Estimated by a model fitted to DFT

## Fm-3m PtSn2(111) on P-4m2 AlGaAs2(001) [zincblende (100)]
ML-estimated r²SCAN+rVV10 results
remark: this method failed a lab check: work of separation
work of separation: 1.03 J/m2

## BaPd(010) grown on TaC(100)
ML-estimated r²SCAN+rVV10 results
work of separation: 1.08 J/m2

## Al(100) grown on ZrSi(111)
ML-estimated r²SCAN+rVV10 results
work of separation: 2.16 J/m2

## P4/nmm Ta2Se(001) on Pnma Pt2Ge3(001)
ML-estimated r²SCAN+rVV10 results
work of separation: 0.81 J/m2

## InF3(0001) grown on Se(10-10)
ML-estimated r²SCAN+rVV10 results
work of separation: 0.3 J/m2

## ZnFe2O4(100) grown on SrO(100)
ML-estimated r²SCAN+rVV10 results
work of separation: 1.3 J/m2

## NbSe2(0001) grown on ZnSe2(110)
ML-estimated r²SCAN+rVV10 results
remark: this method failed a lab check: work of separation
work of separation: 0.31 J/m2

## Al(111) grown on ilmenite-type CaSnO3(0001)
ML-estimated r²SCAN+rVV10 results
remark: this method failed a lab check: work of separation
work of separation: 0.64 J/m2

## RuO2(110) grown on YCuO2(11-22)
ML-estimated r²SCAN+rVV10 results
remark: this method failed a lab check: work of separation
work of separation: 1.8 J/m2

## BeO2H2(001) grown on TmNiSb(100)
ML-estimated r²SCAN+rVV10 results
work of separation: 1.07 J/m2

## Fm-3m LaBi(100) on P63/mmc Zr(0001)
ML-estimated r²SCAN+rVV10 results
work of separation: 1.94 J/m2

## I-43d Sc4C3(110) on P4mm BaTiO3(110)
ML-estimated r²SCAN+rVV10 results
work of separation: 2.15 J/m2

## Pm-3m YMg(110) on F-43m BAs(110)
ML-estimated r²SCAN+rVV10 results
remark: this method failed a lab check: work of separation
work of separation: 2.49 J/m2

## Fe(110) on B2O3(01−11) (trigonal boria structure)
ML-estimated r²SCAN+rVV10 results
remark: this method failed a lab check: a work of adhesion's change between two substrates
work of separation: 0.79 J/m2

## I4/mcm Ta2Si(211) on Pm-3m LaB6(111)
ML-estimated r²SCAN+rVV10 results
work of separation: 2.84 J/m2

## Re(0001) grown on Nb4O5(100)
ML-estimated r²SCAN+rVV10 results
work of separation: 3.73 J/m2

## Zn(0001) grown on Sb2TeSe2(0001)
ML-estimated r²SCAN+rVV10 results
remark: this method failed a lab check: work of separation
work of separation: 0.4 J/m2

## SrHfO3(101) grown on tetragonal PbTiO3(100)
ML-estimated r²SCAN+rVV10 results
work of separation: 3.03 J/m2

## Cr2AlC(0001) grown on PtSe2(0001)
ML-estimated r²SCAN+rVV10 results
work of separation: 2.33 J/m2

## TmIn3(110) grown on LaCrO3(001)
ML-estimated r²SCAN+rVV10 results
remark: this method failed a lab check: work of separation
work of separation: 1.73 J/m2

## YbSi2(10-11) grown on Ti5Se4(100)
ML-estimated r²SCAN+rVV10 results
work of separation: 0.73 J/m2

## Ba3As2O8(0001) grown on Cu2O(111)
ML-estimated r²SCAN+rVV10 results
work of separation: 0.92 J/m2

## PbTe(100) grown on BiGaO3(100)
ML-estimated r²SCAN+rVV10 results
work of separation: 0.51 J/m2

## P-62m SrAs(10-10) on F-43m LiZnN(110)
ML-estimated r²SCAN+rVV10 results
work of separation: 1.22 J/m2

## Ni3Si(110) grown on Ba4Ta2O9(10-10)
ML-estimated r²SCAN+rVV10 results
remark: this method failed a lab check: work of separation
work of separation: 0.84 J/m2

## Mo(110) grown on Mo2C(010)
ML-estimated r²SCAN+rVV10 results
work of separation: 5.02 J/m2

## In(001) grown on AgSbF6(100)
ML-estimated r²SCAN+rVV10 results
remark: this method failed a lab check: work of separation
work of separation: 1.04 J/m2

## VN(100) grown on Pt(111)
ML-estimated r²SCAN+rVV10 results
work of separation: 2.74 J/m2

## Cs(110) grown on CsPbF3(110)
ML-estimated r²SCAN+rVV10 results
remark: this method failed a lab check: work of separation
work of separation: 0.27 J/m2

## Nd2O2Se(01-11) grown on ZnSiN2(100)
ML-estimated r²SCAN+rVV10 results
work of separation: 1.53 J/m2

## P21/m Ir4Si5(100) on Pbam Y4C5(100)
ML-estimated r²SCAN+rVV10 results
work of separation: 2.49 J/m2

## fcc Co(100) grown on Ba2PbO4(112)
ML-estimated r²SCAN+rVV10 results
remark: this method failed a lab check: work of separation
work of separation: 2.14 J/m2